Values estimated by a neural network for possibly hypothetical materials

- cubic IrP3(110) covered by cubic ScPdSb(110): ML-r2SCAN+rVV10 with HSE06 band edges valence offset (film less substrate) -0.26 eV
- Ag2 Ca1 F6 Sr1 (P-1, No. 2): ML-r2SCAN static permittivity 8.7